Calculated results with some random noise added

With approximate HSE06, we obtain for a Cl_O-In_Ga pair in beta-gallium sesquioxide (space group C2/m) an Eb for neutral pair from neutral constituents (energy cost of separating the pair) of -0.18 eV.

With approximate HSE06, we obtain for a Si_Ga-H_i pair in InGaZnO4 (indium gallium zinc oxide) (space group P2/m) (atomically ordered alloy) an Eb for neutral pair from neutral constituents (energy cost of separating the pair) of -0.03 eV.

With approximate HSE06, we obtain for a Fe_Ga-Mg_Ga pair in wurtzite gallium mononitride an Eb for p-type limit, EF = Ev (energy cost of separating the pair) of 0.44 eV.

Calculations on a Li_Al-Mg_Al pair in w-aluminium nitride with approximate HSE06 yield an Eb for (Li_Al–Mg_Al)′′ from Li_Al′ + Mg_Al′ (energy cost of separating the pair) of 0.11 eV.